None of the values below was calculated or measured; each is a machine-learned estimate of what the named method would yield. Some random noise has been added.

The entry for the P_Ge substitutional defect in the interfacial region of In (body-centred tetragonal)/Ge(111) (remark: an idealized interface) records the ML-predicted r2SCAN minimum segregation energy (interface minus semiconductor interior, at the most favourable site) as -1.0 eV.
For substitutional Ni on the Si site paired with C at a site normally held by Ge at nearest-neighbour distance in SiGe (F-43m) (remark: all defects neutral), the ML-predicted HSE06 pairwise binding energy is 0.5 eV.
For the relaxed separation work of an overlayer of Pd(111) on anti-CdI2-type Ta2C(01-12) with 6.6e14 atoms/cm² of Zr at the buried interface (remark: this method has passed no lab check, and failed one on pairs that react), ML-predicted r2SCAN+rVV10 yields 3.59 J/m².
Question: For a single O interstitial added to a complex of one vacancy and three N on adjoining lattice sites in germanium, what is the capture energy (drop in energy on adding one neutral interstitial to the neutral cluster) in ML-predicted HSE06? Answer: 1.0 eV.
System: Zn at an interstitial site located at the Si(001)/amorphous Al0.6Ti0.4O1.7 boundary (remark: an idealized interface; a learned potential made the glass); functional: ML-predicted r2SCAN; best-site segregation energy (interface minus semiconductor interior): -1.2 eV.
Property: relaxed separation work; system: Au(001)/rock salt-type VN(110) with 1.1e15 F atoms per square centimetre between film and substrate (remark: not checked against measurements); ML-predicted r2SCAN value: 0.1 J/m².
Applied to Zn at a site normally held by Si at an interface site in the amorphous Lu0.8Ti0.2O1.6/Si(001) stack (remark: an idealized interface; a learned potential made the glass), ML-predicted r2SCAN gives the segregation energy as -0.3 eV.
The ML-predicted HSE06 value of the interstitial trapping energy (energy before capture minus energy after, neutral charge states throughout) for the defect in germanium made by adding Au at an interstitial site to the ZnV cluster is about 4.4 eV.
Going by ML-predicted r2SCAN, the bulk-to-interface transfer energy (dopant energy at the best interface site minus that in the semiconductor) for substitutional In at the buried interface of Zr-covered Ge(111) (remark: an idealized interface) should be -0.8 eV.
The entry for the Mg(0001)/MgO(001) (rock salt structure) interface after the addition of Zr at 8.3 atoms per nm² (remark: this method failed a lab check: a work of adhesion's change between two substrates) records the ML-predicted r2SCAN+rVV10 work of separation after relaxation as 1.39 J/m2.
Next is interstitial Al in the first coordination shell of Au on the Si sublattice in SiGe (remark: all defects neutral), where ML-predicted HSE06 puts the defect-pair binding energy at 2.20 eV.
